At the ML-r2SCAN level, a V_Pd^{0} center in HfPd3In2 in P6/mmm (Pd-rich growth conditions) shows an E_f of 1.50 eV.
According to ML-r2SCAN, PtCuTe4 in P2/m has a predicted Eg of 0.00 eV.